| crystal | symmetry | method | predicted band gap [eV] |
|---|---|---|---|
| Mo2 Ni3 Se1 Si3 Te3 | P-1, triclinic | ML-HSE06 | 0.1 |
| AsP | F-43m | ML-HSE06 | 0.9 |